Properties predicted by machine learning for real and hypothetical materials (not simulated directly)

When In2GeTe in #229 is calculated with ML-r²SCAN+rVV10, the cohesive energy with spin-orbit coupling is 2.87 eV/atom.

We ran ML-DFT-r2SCAN on Sr2Au4As3Si in #115 and found that its width of hyperbolic range is 0.000 eV.

When Ba2ZnFe2B2As4O18 in #1 is calculated with ML-r²SCAN+U, the elastic constant (C12) is 60 GPa.

When RaSr2(PO4)2 in #166 is calculated with ML-DFT-r2SCAN, the electron mass (in the ab plane) is 0.52 m_e.